Approximate values: calculated results with some random noise added.

Applied to the Al(Si)-C(i) complex in 4H-silicon carbide (P6_3mc), approximate r²SCAN gives the transition level above valence band (-1/-2) as about 2.6 eV.
Using approximate HSE, we find that the transition level above valence band (+4/+3) for N on O's site next to Si on Y's site in cubic Y2O3 (Ia-3) is 1.57 eV.
At the approximate HSE level, the transition level above valence band (+3/+1) for the V(O)-H(i) complex in bixbyite indium oxide (remark: the atom fills the vacancy) is 2.2 eV.
[approximate PBE0] The transition level above valence band (+1/0) for the Ca(Ga)-Ti(Ga) complex in β-gallium oxide (C2/m) is about 0.9 eV.
We report the approximate HSE transition level above valence band (+2/-1) for the Nb(Ti)-V(Sr) complex in antiferrodistortive strontium titanate (remark: sensitive to the host's soft mode; the perfect host can distort, which the reference lacks; the host may rearrange around Nb_Ti–v_Sr(+2); a lower state of Nb_Ti–v_Sr(+2) may be missing) as 1.26 eV.
Estimated transition level above valence band (0/-2) for the Mg(Al)-H(i) complex in corundum (alumina) (approximate PBE0): 5.69 eV.
For Ga on Hf's site next to Sc on Hf's site in HfZrO4 (Pc, an ordered alloy) (remark: the host may rearrange around Ga_Hf–Sc_Hf(0)), we find the approximate PBE0 transition level above valence band (0/-2) to be 1.4 eV.
The transition level above valence band (-1/-2) obtained with approximate PBE0 for a vacancy of Si next to interstitial O in β-Si3N4 (P63/m) (remark: v_Si–O_i(-1) can rearrange into a lower defect; v_Si–O_i(-2) can rearrange into a lower defect; v_Si–O_i can rearrange into a lower defect) is 2.60 eV.
Entry for the As(N)-Cd(Ga) complex in wurtzite gallium nitride (remark: As_N–Cd_Ga can rearrange into a lower defect): approximate r²SCAN transition level above valence band (+1/0) = 0.26 eV.
